- Rb3InSb2 in #72: ML-r2SCAN+rVV10 universal anisotropy 1.4
- Zn3V4(AsO4)6 in #2: ML-r2SCAN+U and HSE06 ionic permittivity 8